# Approximate values from a learned model for materials that may not exist

With ML-r2SCAN+rVV10, we obtain for a (2 1 0) slab of PtTl₂As₄Se₈ (Pmc2₁) (from the bulk band edges) an ionization potential (IP) of 5.4 eV.

With ML-r²SCAN, we obtain for a (101̄1) slab of AmLi₃S₃ (R3̄) an E_vac − E_F of 4.0 eV.

Calculations on AuAs₂ (C2/c) with ML-r²SCAN yield a formation energy of 0.0 eV per atom.

With ML-r²SCAN, we obtain for Pd₈Ir₁₅Ga₈Ce₄N₄ (R3̄m) a bulk modulus B_0 of 210 GPa.

Calculations on Cu(001) on AlF3(01−12) (rhombohedral trifluoride structure) with ML-r2SCAN+rVV10 (remark: this method failed a lab check) yield an interfacial work of separation of 0.4 J/m2.

Calculations on V solute in hcp Co at 550 K with ML-r²SCAN yield a grain boundary segregation free energy of -0.2 eV.

Calculations on a (101̄7) slab of Ti₅C₄O (R3̄m) with ML-r²SCAN yield an E_vac − E_F of 3.7 eV.

Calculations on CsCrC₂O₆ (R3̄) with ML-r2SCAN+U yield a predicted bandgap energy of 3.1 eV.